Estimates only: a machine-learned model predicted what each named method would give, and no value below is a calculation or measurement. Some random noise has been added.

Question: For a layer of Sc (0001) on a substrate of sinoite-structured Si2N2O (110) with oxygen at a dose of 8.9e14 cm^-2 sandwiched between them (remark: not checked against measurements), what is the relaxed work of separation in ML-r²SCAN? Answer: about 1.9 J/m².
Result for Sn (100) in contact with B-terminated aluminium diboride-structured HfB2 (0001) across an interface containing chlorine impurities at 3.9e14 cm⁻² (remark: not checked against measurements), ML-r²SCAN level, relaxed work of separation (impurity left on the energetically preferred surface): 0.7 J/m².
For reference, the ML-r²SCAN relaxed separation energy per unit area for La (001) on A-type sesquioxide-structured La2O3 (0001) with magnesium at a coverage of 0.60 ML trapped beneath the film (remark: not checked against measurements) is about 0.97 J/m².
Note on the Ru (0001)-on-Zr-terminated orthorhombic perovskite-structured CaZrO3 (010) interface carrying an amount of carbon equivalent to 0.80 ML (remark: this method failed a lab check: a work of adhesion's change between two substrates): work of adhesion (energy per area to part the interface into relaxed surfaces, leaving the impurity where the energy is lower) with ML-r2SCAN+rVV10 is 1.9 J/m².
The ML-r2SCAN+rVV10 result for the work of adhesion (energy per area to part the interface into relaxed surfaces, leaving the impurity where the energy is lower) of RuAl (110) bonded to orthorhombic perovskite-structured YAlO3 (100) with nitrogen at 0.17 monolayer coverage in between (remark: this method failed a lab check: a work of adhesion's change between two substrates) is about 1.5 J/m².
Entry for the interface between Pt3Sn (111) and O-terminated delafossite-structured PdCoO2 (0001) containing 3.4 atoms/nm² of manganese (remark: this method has passed no lab check, and failed one on pairs that react): ML-r2SCAN+rVV10 relaxed film-substrate work of separation = about 2.50 J/m².
If you need the work of separation after relaxation for the Pt (001)/TiO2 (100) (rutile type) stack with oxygen at 0.60 monolayer coverage between the layers (remark: not checked against measurements), ML-r²SCAN gives 0.14 J/m².
If ML-r2SCAN+rVV10 is used for the Bi (0001)/fluorite-structured NiSi2 (110) interface after the addition of a sheet density of 7.3e14 fluorine atoms per cm² (remark: this method has passed no lab check, and failed one on pairs that react), the resulting relaxed work of separation (impurity left on the energetically preferred surface) is 0.44 J/m².
Next is the Bi (0001)/MnP-structured NiGe (011) interface after the addition of a sheet density of 4.2e14 sulfur atoms per cm² (remark: this method has passed no lab check, and failed one on pairs that react), where ML-r2SCAN+rVV10 puts the relaxed work of adhesion at 0.75 J/m².
